1. junction between β-Al0.5In0.25Ga1.25O3 and β-Ga1.25Al0.75O3, pseudomorphic on β-Al0.5In0.5GaO3(010): an ML model of a dielectric-dependent hybrid + SOC (remark: this method failed a lab check) CBM of β-Al0.75Ga1.25O3 relative to β-Al0.5In0.25Ga1.25O3 0.45 eV